Neural-network predictions for materials that may not exist (not simulated directly):

When a Zn₀.₁₈₇₅Cd₀.₄₃₇₅Mg₀.₃₇₅S/CdₓMg₁₋ₓS (x = 0.4375) heterostructure on a (001) MgS₀.₃₇₅Se₀.₆₂₅ substrate is calculated with ML-HSE06 with spin–orbit coupling (remark: this method failed a lab check), the valence band offset ΔE_v (positive if lower in Cd₀.₄₃₇₅Mg₀.₅₆₂₅S) is 0.2 eV. When the (0001) facet of trigonal MnH₆S₂Cl₆ (space group P321, No. 150) is calculated with ML-r2SCAN+rVV10, the E_vac − E_VBM is 6.7 eV. When orthorhombic Hf₂CoB (space group Cmcm, No. 63) is calculated with ML-r2SCAN, the intraband plasma frequency is 2.8 eV. When 1L-MoS₂/tantalum(100) is calculated with ML-r2SCAN+rVV10 with HSE06 band edges (remark: this method failed a lab check), the barrier height Φ_Bn is 0.9 eV. We ran ML-r2SCAN on orthorhombic IrLa₂O₅ (space group Pnma, No. 62) (temperature: 300) and found that its r2SCAN-BTE orientationally averaged lattice thermal conductivity at room temperature in the isotopically pure limit is 4 W m⁻¹ K⁻¹. When tetragonal IrRh₉Zn₂ (space group P4/mmm, No. 123) is calculated with ML-r2SCAN, the shear modulus μ is 118 GPa. We ran ML-r2SCAN with HSE06 band edges on the Ba vacancy in tetragonal Al₂Nb₂Na₆BaO₁₂ (space group P4mm, No. 99) (at the chemical potential limit most favorable to the defect) (remark: further charges may be stable) and found that its defect formation energy E^f for a mid-gap Fermi level is 1.4 eV. We ran ML-r2SCAN+rVV10 on Pm-3m MgPd(110) on Fm-3m Cu(100), fit 3 (remark: this method failed a lab check) and found that its separation work is 2.8 J m-2. We ran ML-r2SCAN on ZrIr2 on GaAs(001) and found that its interfacial energy σ is 0.8 J m-2. When the (001) facet of orthorhombic Ru₂ThLa (space group Imm2, No. 44) is calculated with ML-RPBE, the RPBE adsorption energy of H is -0.7 eV. We ran ML-HSE06 with spin–orbit coupling on an In₀.₁₂₅Ga₀.₈₇₅As₀.₁₈₇₅Sb₀.₈₁₂₅/gallium antimonide heterostructure on a (001) GaAs substrate (remark: this method failed a lab check) and found that its valence band offset ΔE_v (positive if lower in GaSb) is -0.1 eV. We ran ML-r2SCAN+rVV10 on 1L-SnO/rhodium(100) and found that its unrelaxed work of adhesion is 2.7 J m-2. We ran ML-r2SCAN+rVV10 on triclinic C₂₂H₂₈N₂NiO₁₀ (space group P1̄, No. 2) and found that its average electron effective mass is 7 mₑ. We ran ML-r2SCAN+rVV10 on tetragonal SnIn₂ZnO₆ (space group I4₁/a, No. 88) and found that its shear modulus μ is 57 GPa. When Mg interstitial migration in tetragonal Hf₂Mg₃O₇ (space group I4/mmm, No. 139) (ion charge: 2, path: the easiest) is calculated with ML-r2SCAN on a learned potential's paths, the migration barrier is 1.1 eV. When the Hf₃V/amorphous alumina interface, interfacial oxygen 2 nm⁻² is calculated with ML-r2SCAN (remark: a learned potential made the glass; this method failed a lab check), the metal gate effective work function is 3.6 eV.